Estimates from a network trained on simulations (not calculations).

[ML-r²SCAN] Pd5Te4 (P3): mean linear thermal expansion at 300 K = 13 ppm/K
[ML-r²SCAN+rVV10, quasi-harmonic to first order] Ba8Cu4MgP4S7 (P3m1): mean linear thermal expansion at 300 K by r2SCAN = 14 10⁻⁶/K